Values estimated by a neural network for materials that may not exist (not first-principles results):

[an ML model of a dielectric-dependent hybrid+SOC] AgTa0.75Nb0.25O3/KNbO3, strained to Ba0.5Pb0.5TiO3 (001) (remark: this method failed a lab check): hole barrier from AgTa0.75Nb0.25O3 into KNbO3 = 0.51 eV
[an ML model of a dielectric-dependent hybrid+SOC] K0.5Ag0.5Ta0.75Nb0.25O3/La0.5Bi0.5Al0.25Sc0.75O3, strained to Ca0.5Pb0.5HfO3 (001) (remark: this method failed a lab check): hole barrier from K0.5Ag0.5Ta0.75Nb0.25O3 into La0.5Bi0.5Al0.25Sc0.75O3 = -0.50 eV
[an ML model of a dielectric-dependent hybrid+SOC] K0.5Ag0.5NbO3/CaSnO3, strained to PrScO3 (001) (remark: this method failed a lab check): hole barrier from K0.5Ag0.5NbO3 into CaSnO3 = 1.09 eV
[an ML model of a dielectric-dependent hybrid+SOC] AgNbO3/LaAl0.75Y0.25O3, strained to NdScO3 (001) (remark: this method failed a lab check): hole barrier from AgNbO3 into LaAl0.75Y0.25O3 = 0.84 eV
[an ML model of a dielectric-dependent hybrid+SOC] SrZr0.75Hf0.25O3/Sr0.5Pb0.5SnO3 on BaTiO3(001) (remark: this method failed a lab check): hole barrier from SrZr0.75Hf0.25O3 into Sr0.5Pb0.5SnO3 = -0.96 eV
[an ML model of a dielectric-dependent hybrid+SOC] K0.5Ag0.5SbO3/AgTaO3 on KNbO3(001) (remark: this method failed a lab check): hole barrier from K0.5Ag0.5SbO3 into AgTaO3 = -0.09 eV
[an ML model of a dielectric-dependent hybrid+SOC] KNbO3/LaInO3, strained to LaInO3 (001) (remark: this method failed a lab check): hole barrier from KNbO3 into LaInO3 = 0.23 eV
[an ML model of a dielectric-dependent hybrid+SOC] BaSnO3/K0.5Na0.5SbO3 on PbZr0.25Sn0.75O3(001) (remark: this method failed a lab check): hole barrier from BaSnO3 into K0.5Na0.5SbO3 = -0.16 eV
[an ML model of a dielectric-dependent hybrid+SOC] CaTiO3/PbTi0.5Ge0.5O3, strained to YAlO3 (001) (remark: this method failed a lab check): hole barrier from CaTiO3 into PbTi0.5Ge0.5O3 = -1.09 eV
[an ML model of a dielectric-dependent hybrid+SOC] β-AlIn0.25Ga0.75O3/β-Al0.25In0.5Ga1.25O3 on β-Al0.5In0.5GaO3(−201) (remark: this method failed a lab check): hole barrier from β-AlIn0.25Ga0.75O3 into β-Al0.25In0.5Ga1.25O3 = -0.34 eV
[an ML model of a dielectric-dependent hybrid+SOC] LaYO3/Ba0.5Sr0.5HfO3, strained to NdGaO3 (001) (remark: this method failed a lab check): hole barrier from LaYO3 into Ba0.5Sr0.5HfO3 = 0.44 eV
[an ML model of a dielectric-dependent hybrid+SOC] PbZrO3/LaScO3, strained to Ca0.5Pb0.5HfO3 (001) (remark: this method failed a lab check): hole barrier from PbZrO3 into LaScO3 = 0.83 eV
[an ML model of a dielectric-dependent hybrid+SOC] β-Al1.25Ga0.75O3/β-Al0.5In0.25Ga1.25O3 on β-Al0.5Ga1.5O3(010) (remark: this method failed a lab check): hole barrier from β-Al1.25Ga0.75O3 into β-Al0.5In0.25Ga1.25O3 = -0.18 eV
[an ML model of a dielectric-dependent hybrid+SOC] β-Al1.25Ga0.75O3/β-Al1.5In0.5O3 on β-Al0.5In0.25Ga1.25O3(010) (remark: this method failed a lab check): hole barrier from β-Al1.25Ga0.75O3 into β-Al1.5In0.5O3 = 0.19 eV
[an ML model of a dielectric-dependent hybrid+SOC] β-In0.25Ga1.75O3/β-AlIn0.25Ga0.75O3 on β-Ga2O3(010) (remark: this method failed a lab check): hole barrier from β-In0.25Ga1.75O3 into β-AlIn0.25Ga0.75O3 = 0.04 eV
[an ML model of a dielectric-dependent hybrid+SOC] PbZrO3/BaTiO3, strained to SrTiO3 (001) (remark: this method failed a lab check): hole barrier from PbZrO3 into BaTiO3 = 0.66 eV